Machine-learning estimates, not calculations

## film of trigonal PtSe2(0001) on tetragonal CoPt(001)
ML-estimated r2SCAN+rVV10 results
W_sep: 1.93 J/m²

## film of cubic YPt3(111) on trigonal Ti2O(01-11)
ML-estimated r2SCAN+rVV10 results
W_sep: 3.5 J/m²

## film of SiO2(100) (P43212) on trigonal Ge2Sb2Te5(0001)
ML-estimated r2SCAN+rVV10 results
W_sep: 0.71 J/m²

## film of B2 TiRe(110) on CsCl-type NdZn(110)
ML-estimated r2SCAN+rVV10 results
W_sep: 3.37 J/m²

## film of rhombohedral ZnPtF6(01-12) on pyroxene-type BiGaO3(100)
ML-estimated r2SCAN+rVV10 results
W_sep: 0.67 J/m²

## film of cubic YbHg(111) on antifluorite Mg2Si(110)
ML-estimated r2SCAN+rVV10 results
remark: this method failed a lab check: work of separation
W_sep: 1.62 J/m²

## P63/mmc MnTe(0001) on Cmcm BaZnOS(011)
ML-estimated r2SCAN+rVV10 results
W_sep: 0.66 J/m²

## Pd(001)/TaN-terminated ε-TaN-type TaN(0001)
ML-estimated r2SCAN+rVV10 results
remark: this method has passed no lab check, and failed one on pairs that react
W_sep: 2.65 J/m²

## Mo(110)/O-terminated PdCoO2(0001)
ML-estimated r2SCAN+rVV10 results
remark: this method has passed no lab check, and failed one on pairs that react
W_sep: 4.45 J/m²

## Fd-3m LaPt2(111) on P-3m1 MgCl2(0001)
ML-estimated r2SCAN+rVV10 results
remark: this method failed a lab check: work of separation
W_sep: 0.46 J/m²

## Co(0001) on Sr2TiO4(001) (K2NiF4 structure)
ML-estimated r2SCAN+rVV10 results
remark: this method failed a lab check: a work of adhesion's change between two substrates
W_sep: 1.06 J/m²

## film of L12 VRh3(100) on bcc V(100)
ML-estimated r2SCAN+rVV10 results
W_sep: 5.01 J/m²

## film of tetragonal Nb3B2(100) on cubic AuZn(110)
ML-estimated r2SCAN+rVV10 results
W_sep: 3.2 J/m²

## film of fcc Pt(111) on orthorhombic SrSn(010)
ML-estimated r2SCAN+rVV10 results
W_sep: 2.43 J/m²

## film of hexagonal Zr(0001) on rhombohedral Ga2O3(0001)
ML-estimated r2SCAN+rVV10 results
remark: this method failed a lab check: work of separation
W_sep: 2.84 J/m²

## film of hexagonal K3P(0001) on orthorhombic RuGa2(001)
ML-estimated r2SCAN+rVV10 results
W_sep: 0.85 J/m²

## film of rhombohedral NiS(10-11) on tetragonal Nb5Si3(101)
ML-estimated r2SCAN+rVV10 results
W_sep: 3.19 J/m²

## film of cubic TiIr3(100) on cubic RbAu(100)
ML-estimated r2SCAN+rVV10 results
remark: this method failed a lab check: work of separation
W_sep: 1.76 J/m²

## Pm-3m ErMg(100) on P6/mmm YB2(11-20)
ML-estimated r2SCAN+rVV10 results
W_sep: 2.67 J/m²

## film of trigonal Ag2F(01-11) on orthorhombic IrGe(001)
ML-estimated r2SCAN+rVV10 results
W_sep: 1.82 J/m²

## film of WC-type ZrTe(10-10) on C40 NbGe2(10-11)
ML-estimated r2SCAN+rVV10 results
W_sep: 1.08 J/m²

## film of 1T'-MoTe2(001) on cementite-type Cr3C(001)
ML-estimated r2SCAN+rVV10 results
W_sep: 2.07 J/m²

## film of C15 MgCu2(111) on cubic BaF2(111)
ML-estimated r2SCAN+rVV10 results
remark: this method failed a lab check: work of separation
W_sep: 0.74 J/m²

## film of cubic MgAu(100) on hexagonal TaS2(0001)
ML-estimated r2SCAN+rVV10 results
W_sep: 2.18 J/m²

## film of cubic ZrRh3(100) on cubic Ge(110)
ML-estimated r2SCAN+rVV10 results
remark: this method failed a lab check: work of separation
W_sep: 4.14 J/m²

## film of tetragonal NbP(001) on wurtz-stannite Cu2HgSiSe4(010)
ML-estimated r2SCAN+rVV10 results
remark: this method failed a lab check: work of separation
W_sep: 2.32 J/m²

## film of orthorhombic ZrTe5(021) on tetragonal NbP(101)
ML-estimated r2SCAN+rVV10 results
W_sep: 1.4 J/m²

## Fd-3m SrPd2(100) on Fm-3m VN(100)
ML-estimated r2SCAN+rVV10 results
W_sep: 1.95 J/m²

## film of orthorhombic Ru5Si3(010) on cubic NaF(100)
ML-estimated r2SCAN+rVV10 results
remark: this method failed a lab check: work of separation
W_sep: 0.5 J/m²

## Fe(110)/TiSi-terminated Ti5Si3(0001)
ML-estimated r2SCAN+rVV10 results
remark: this method has passed no lab check, and failed one on pairs that react
W_sep: 4.14 J/m²

## film of orthorhombic SrHfO3(101) on cubic CsCl(100)
ML-estimated r2SCAN+rVV10 results
W_sep: 0.69 J/m²

## film of TaN(11-20) (P-6m2) on zinc-blende BeTe(111)A
ML-estimated r2SCAN+rVV10 results
remark: this method failed a lab check: work of separation
W_sep: 1.79 J/m²